Compound & Symmetry & Case & Functional & Remark & Result \\
\hline
Im-3m W(110) on Fm-3m Cs2ZrCl6(100) & - & - & ML-r2SCAN+rVV10 with HSE06 band edges & this method failed a lab check & electron barrier 1.37 eV \\
hafnium cobalt rhodium arsenide Hf2CoRhAs2 & Pm, No. 6 & interstitial oxygen atom & an ML model of the study of a defect (r2SCAN+rVV10, against HSE06's band edges) & further charges may be stable & defect's formation energy in mid-gap, under the growth that favours it 3.18 eV \\
La3Zn2In6Ni6 intermetallic & Immm, No. 71 & - & ML-DFT-r2SCAN & - & resistivity at 300 K 48 μΩ cm \\
CsCuSiMoS5(110) surface & Pnnm, No. 58 & from the bulk band edges & ML-r2SCAN+rVV10 & - & ionization potential 4.20 eV \\
VO(SO4)·5H2O & Pmn21 & - & ML-r2SCAN+U & - & mean electron effective mass 17.8 electron masses \\
InxGa1−xP (x = 0.5625)/GaAs1−xPx (x = 0.0625) heterojunction, (001) orientation, at the in-plane lattice constant of InP & - & - & ML-HSE06 with spin–orbit coupling & this method failed a lab check & hole barrier from the first layer into the second -0.43 eV \\
LiRhO2(10-14) on Bi2MgO6(110) & - & - & ML-r2SCAN+rVV10 with HSE06 band edges & - & valence offset (film less substrate) 0.66 eV \\
titanium vanadium oxide TiV4O12 & P4/nbm, No. 125 & (111) surface plane & ML-DFT-r2SCAN & - & ionization potential 8.43 eV \\
calcium magnesium nickel oxide CaMgNi8O10 & I-4, No. 82 & - & ML-r2SCAN+U & - & hole mass 2.61 m_e \\
a-(SiO2)0.795(Al2O3)0.181(Ta2O5)0.024 & - & - & ML-DFT-r2SCAN & a learned potential made the glass & formation energy -2.95 eV/atom \\
Ta5As4Se(123) surface & Immm, No. 71 & - & ML-DFT-r2SCAN & - & surface energy 0.88 J/m² \\
Cr5SiB2 & I4/mcm, No. 140 & - & ML-DFT-r2SCAN & - & bulk modulus 178 GPa \\